A fitted model's guesses for materials that may not exist (not first-principles results).

We ran ML-DFT-r2SCAN on Al<sub>2</sub>Mn<sub>2</sub>V<sub>3</sub> (space group R-3m, no. 166) and found that its bulk modulus B<sub>0</sub> is 108 GPa.
We ran ML-r²SCAN with HSE06 band edges on V<sub>2</sub>Ga<sub>5</sub>/AlAs(001) (remark: this method failed a lab check) and found that its n-type Schottky barrier is 0.86 eV.
When Pm-3m YZn(111) on C2/m Al2O3(100) is calculated with ML-r²SCAN+rVV10 (remark: this method failed a lab check), the work of separation per unit area is 0.87 J/m^2.
When the (001) facet of BiLiSiS<sub>4</sub> (space group P4/nbm, no. 125) is calculated with ML-r²SCAN+rVV10, the IP is 5.74 eV.
When the (110) facet of Ga<sub>3</sub>Ti (space group Pm-3m, no. 221) is calculated with ML-DFT-r2SCAN, the WF is 4.27 eV.
When interstitial Sr diffusion in W<sub>2</sub>TiHfSr<sub>2</sub>S<sub>6</sub>O<sub>6</sub> (space group C2/c, no. 15) (ion charge: 2, path: the easiest) is calculated with ML-r²SCAN on a learned potential's paths, the migration energy barrier is 1.05 eV.
We ran ML-DFT-r2SCAN on PdZn/β-Ga<sub>2</sub>O<sub>3</sub>(-201) and found that its interfacial energy per unit area (γ<sub>int</sub>) is 1.47 J/m^2.
We ran ML-DFT-r2SCAN on Pt<sub>2</sub>SnNiY (space group P6/mmm, no. 191) and found that its direction-averaged coefficient of linear thermal expansion (CLTE) at 300 K is 11.1 ppm/°C.
When the (331) surface of ZrVRe2 (space group Fm-3m) is calculated with ML-DFT-r2SCAN, the γ<sub>surf</sub> is 2.94 J/m^2.
We ran ML-HSE06 + SOC on an InGaAs (25% In)/InAsP (6.25% P) heterostructure, pseudomorphic on InP(110) (remark: this method failed a lab check) and found that its valence band lineup (In<sub>0.25</sub>Ga<sub>0.75</sub>As measured from InAs<sub>0.9375</sub>P<sub>0.0625</sub>) is -0.09 eV.
When amorphous Hf59H33Al8 oxide is calculated with ML-DFT-r2SCAN (remark: a learned potential made the glass), the zero-frequency dielectric constant is 15.4.
We ran ML-DFT-r2SCAN on Au<sub>24</sub>WPt<sub>2</sub>Sn<sub>3</sub>Ca<sub>6</sub> (space group C2/m, no. 12) and found that its predicted bandgap is 0.00 eV.
We ran ML-DFT-r2SCAN on SnIn<sub>6</sub>S<sub>5</sub> (space group R3, no. 146) and found that its shear modulus G is 10.9 GPa.
We ran ML-r²SCAN with HSE06's shift on amorphous GaPO<sub>x</sub>N<sub>y</sub> (Ga:P = 87:13, O:N = 17:83) (remark: a learned potential made the glass; this method failed a lab check) and found that its predicted Tauc optical gap is 3.00 eV.
When the Sn(110)/TaIr<sub>3</sub>(111) interface, lattice match 2 is calculated with ML-r²SCAN+rVV10 (remark: this method failed a lab check), the work of separation per unit area is 3.13 J/m^2.
When amorphous AlSiO<sub>x</sub>N<sub>y</sub> (Al:Si = 65:35, O:N = 92:8) is calculated with ML-DFT-r2SCAN (remark: a learned potential made the glass), the predicted E<sub>g</sub> including tail states is 3.79 eV.
When triclinic PrSb7Ti6O24 (space group P1, no. 1) is calculated with ML-DFT-r2SCAN, the bulk modulus B<sub>0</sub> is 60 GPa.
When AlAuAg<sub>2</sub>Y<sub>4</sub> (space group R-3m, no. 166) is calculated with ML-DFT-r2SCAN, the bulk modulus B<sub>0</sub> is 76 GPa.
We ran ML-DFT-r2SCAN on praseodymium indium aluminum oxide (Pr$_{2}$InAl$_{3}$O$_{9}$) (space group #185) (temperature: 300) and found that its average lattice thermal conductivity κ<sub>L</sub> at 300 K without isotope scattering (Boltzmann transport equation, r2SCAN) is 5.2 W m⁻¹ K⁻¹.
We ran ML-DFT-r2SCAN on the (0001) facet of InZn<sub>2</sub>RbO<sub>4</sub> (space group R-3m, no. 166) and found that its IP is 1.33 eV.
We ran ML-r²SCAN+rVV10 on amorphous Ge33Sb16Ti14Se37 (remark: a learned potential made the glass) and found that its Young's modulus is 39.8 GPa.
We ran ML-DFT-HSE06 on Ru<sub>4</sub>La<sub>5</sub>P<sub>4</sub>O<sub>6</sub> (space group I4/mmm, no. 139) and found that its predicted bandgap is 0.00 eV.
When the B–Nb antisite pair in NbB<sub>2</sub> (space group P6/mmm, no. 191) (charge: 0) is calculated with ML-DFT-r2SCAN, the energy required to interchange two atoms on nearby lattice sites is 9.60 eV.
When the AgGaSe<sub>2</sub>(101)/Ge(100) heterojunction is calculated with ML-r²SCAN+rVV10 with HSE06 band edges, the valence band lineup (AgGaSe<sub>2</sub> measured from Ge) is -1.05 eV.
We ran ML-DFT-r2SCAN on SnCsSb (space group R3m, no. 160) (temperature: 300) and found that its average lattice thermal conductivity κ<sub>L</sub> at 300 K without isotope scattering (Boltzmann transport equation, r2SCAN) is 1.81 W m⁻¹ K⁻¹.
We ran ML-DFT-r2SCAN on Mn<sub>3</sub>Nd<sub>2</sub>Si<sub>2</sub> (space group C2/m, no. 12) and found that its free-carrier plasma frequency is 1.69 eV.
We ran ML-r²SCAN+rVV10 on the (100) facet of Si<sub>3</sub>As<sub>4</sub> (space group P-43m, no. 215) and found that its IP is 5.15 eV.
When Hf4C2S (space group P1) is calculated with ML-DFT-r2SCAN, the predicted bandgap is 0.00 eV.
We ran ML-DFT-HSE06 on BaCa3Cu2O6 (space group Cm) and found that its ε<sub>∞</sub> is 4.27.
When RbGaCr2O8 (space group C2/m) is calculated with ML-DFT-r2SCAN, the ε<sub>∞</sub> is 3.26.
We ran ML-r²SCAN+rVV10 with HSE06 band edges on the TiC(100)/single-layer WSi<sub>2</sub>N<sub>4</sub> junction (remark: this method failed a lab check) and found that its n-type Schottky barrier is 1.39 eV.
When CdSe/MgSe0.8125Te0.1875 on ZnTe(001) is calculated with ML-HSE06 + SOC (remark: this method failed a lab check), the valence band lineup (CdSe measured from MgSe<sub>0.8125</sub>Te<sub>0.1875</sub>) is 0.33 eV.